Q: What does ML-DD-RSH-CAM give for C on P's site in CdP2 [P43212] (remark: further charges may be stable)?
A: The (-/0) defect level above the top of the valence band is 0.6 eV.

Task: estimate the ML-r2SCAN with hybrid band edges result for the a-Si0.8Nd0.2O1.9/InP insulator-semiconductor interface (remark: a learned potential made the glass; this method failed a lab check; 4f levels left out).
Answer: conduction band offset ΔE_c (positive if lower in InP) 3.9 eV

Q: What does ML-DFT (r2SCAN) give for amorphous Ge32Se47Te21 (remark: a learned potential made the glass)?
A: The zero-frequency dielectric constant is 12.

Q: What does ML-DFT (r2SCAN) give for nickel-antimony-tellurium glass (18 at.% Ni, 9 at.% Sb and 73 at.% Te) (remark: a learned potential made the glass)?
A: The zero-frequency dielectric constant is 34.